Within ML-r2SCAN, quasi-harmonic to first order, KRb₂H₅Pt (No. 127) is found to have a r²SCAN orientation-averaged coefficient of linear thermal expansion at 300 K of 31.8 10⁻⁶/K.

Within ML-r2SCAN, quasi-harmonic to first order, Ba3Ga10TiO20 (C2/m) is found to have a r²SCAN orientation-averaged coefficient of linear thermal expansion at 300 K of 6.6 10⁻⁶/K.